All results below come from a machine-learned surrogate that estimates what the named method would give; none is a calculation or measurement. Some random noise has been added.

We report the ML-predicted HSE06 defect-pair binding energy (all species neutral, positive for attraction) for 3C-SiC with a single Ni atom replacing Si sitting right next to the C monovacancy as 3.9 eV.
For substitutional Se on the O site and an interstitial Au atom in adjacent positions in the polar orthorhombic HfO2 lattice, the ML-predicted HSE06 neutral-pair binding energy is 0.7 eV.
This section concerns TiO2 (I41/amd) with Al on the Ti sublattice sitting right next to Si on the Ti sublattice, whose binding energy (neutral pair relative to its separate neutral parts, positive if bound) in ML-predicted HSE06 is about 0.70 eV.
For a single B interstitial as a nearest neighbour of interstitial Mn in crystalline InGaZnO4, with Ga and Zn ordered in rows (remark: all defects neutral), ML-predicted HSE06 gives the defect-pair binding energy as about 1.21 eV.
According to ML-predicted HSE06, the defect-defect binding energy for LaAlO3 (R-3c) containing one B atom in an interstitial position and the F interstitial as nearest neighbours (remark: all defects neutral) equals 5.65 eV.
ML-predicted HSE06 puts the pair stabilization energy (energy saved by combining two neutral defects into a neutral complex) for the defect formed when an empty Ga lattice site captures an extra vanadium atom between lattice sites in zinc-blende GaP at 5.0 eV.
The entry for the O_i defect paired with the Co-on-Ce substitution at nearest-neighbour distance in CeO2 (Fm-3m) records the ML-predicted HSE06 neutral-pair binding energy (positive when the pair is more stable than its separate neutral parts) as about 0.7 eV.
For the Hf interstitial adjacent to one Hf atom in an interstitial position in bixbyite Sc2O3, the ML-predicted HSE06 neutral complex binding energy is about 0.16 eV.
Within the ML-predicted HSE06 approximation, the neutral-state binding energy for Fe on the Cu sublattice with the Au interstitial as its nearest neighbour in Cu2O (Pn-3m) takes the value about 2.2 eV.
This section concerns the defect formed when the V_Al defect captures interstitial W in zinc-blende AlAs, whose pair stabilization energy (energy saved by combining two neutral defects into a neutral complex) in ML-predicted HSE06 is about 4.3 eV.
Here the binding energy (drop in energy from two distant neutral defects to one neutral pair) for vanadium at a site normally held by B in the first coordination shell of a vacancy left by a missing As atom in BAs (F-43m) is given by ML-predicted HSE06 as 4.1 eV.
Q: What is the ML-predicted HSE06 pair stabilization energy (energy saved by combining two neutral defects into a neutral complex) for the Cd-on-Ga substitution with an extra Al atom between lattice sites as its nearest neighbour in GaN? A: 3.7 eV.
The table lists the ML-predicted HSE06 binding energy (drop in energy from two distant neutral defects to one neutral pair) for the 1NN complex of substitutional Sb on the Si site with N on the O sublattice in SiO2 (P3221) as 5.5 eV.
Checked the ML-predicted HSE06 neutral-pair binding energy (positive when the pair is more stable than its separate neutral parts) for the S_N substitutional defect and the Au-on-Al substitution on neighbouring sites in wurtzite AlN and got about 4.71 eV.
Based on ML-predicted HSE06, the binding energy for one Se atom in place of a host P atom next to substitutional N on the P site in zinc-blende GaP (remark: all defects neutral) is estimated at about 0.7 eV.
